Neural-network predictions for known or invented materials (not first-principles results):

[ML-r2SCAN meta-GGA] AgYSeS in P21, no. 4: electron polaron binding energy = 36 meV